ML estimates for real and hypothetical materials.

Compound; Theory; Remark; Result
SiO2–Cu3Ir interface; ML-r2SCAN; a learned potential made the glass; unrelaxed work of separation 0.57 J/m²
S0.44As0.27Te0.18Ga0.11 glass; ML-r2SCAN+D3; a learned potential made the glass; formation energy -0.18 eV/atom